Machine-learning estimates, not calculations

- alpha-GaN, rhenium atom occupying a gallium site next to interstitial hydrogen: ML-HSE06 (remark: shallow levels aren't counted) ε(+4/+3) referenced to the valence band edge 0.09 eV
- wurtzite BeO (space group P63mc), arsenic at a beryllium site paired with a Mo_Be substitution: ML-estimated HSE06 (remark: shallow levels aren't counted) thermodynamic charge transition level (-3/-5) from the valence band 9.16 eV
- silicon, nearest-neighbour pair of a single Au atom replacing Si and a single Pt atom replacing Si: ML-HSE06 (remark: shallow levels aren't counted) transition level above valence band (-1/-2) 1.04 eV
- ferroelectric orthorhombic HfO2, lanthanum at a hafnium site paired with lutetium on the hafnium site: estimated HSE06 (remark: shallow levels aren't counted) +2/+1 ionization level above the VBM 0.42 eV